Estimates for ideal, clean interfaces

Pm-3m HoTl(111) on Fd-3m LaMg2(111) by ML-predicted r2SCAN+rVV10 -> work of separation 1.88 J/m²
cubic Ca (111) grown on cubic VRh₃ (111) by ML-predicted r2SCAN+rVV10 -> work of separation 2.7 J/m²
tetragonal CoSn₂ (101) grown on rhombohedral RbHoSe₂ (101̄4) by ML-predicted r2SCAN+rVV10 (remark: this method failed a lab check: work of separation) -> work of separation 0.51 J/m²
Fd-3m YNi2(100) on I4/mmm WSi2(001) by ML-predicted r2SCAN+rVV10 -> work of separation 3.93 J/m²
cubic TiRu (100) grown on cubic SnTe (100) by ML-predicted r2SCAN+rVV10 (remark: this method failed a lab check: work of separation) -> work of separation 2.95 J/m²
tetragonal Sn (101) grown on monoclinic Ta₆S (101̄) by ML-predicted r2SCAN+rVV10 -> work of separation 2.39 J/m²
cubic YSb (100) grown on cubic SmRh (100) by ML-predicted r2SCAN+rVV10 -> work of separation 2.35 J/m²
Be (0001) in contact with LiF (001) by ML-predicted r2SCAN+rVV10 (remark: this method failed a lab check: a work of adhesion's change between two substrates) -> work of separation 0.33 J/m²
cubic NiAl (111) grown on cubic AlAs (111)A by ML-predicted r2SCAN+rVV10 (remark: this method failed a lab check: work of separation) -> work of separation 2.56 J/m²
orthorhombic Ag₃Sn (100) grown on InSe (0001) [P6̄m2] by ML-predicted r2SCAN+rVV10 (remark: this method failed a lab check: work of separation) -> work of separation 0.4 J/m²
Fdd2 Ba3P4(010) on P-3m1 SrMg2N2(0001) by ML-predicted r2SCAN+rVV10 -> work of separation 0.63 J/m²
tetragonal YB₄ (100) grown on hexagonal Ti₂InN (0001) by ML-predicted r2SCAN+rVV10 -> work of separation 3.05 J/m²
orthorhombic NiGe (001) grown on monoclinic InTaO₄ (010) by ML-predicted r2SCAN+rVV10 (remark: this method failed a lab check: work of separation) -> work of separation 1.19 J/m²
Fd-3m LaPt2(100) on Pm-3m LaMg(110) by ML-predicted r2SCAN+rVV10 -> work of separation 2.42 J/m²
cubic Mo₃Al₂C (100) grown on cubic ZrN (100) by ML-predicted r2SCAN+rVV10 -> work of separation 2.69 J/m²
Pm-3m ZrRh3(100) on Fd-3m ZrW2(100) by ML-predicted r2SCAN+rVV10 -> work of separation 5.81 J/m²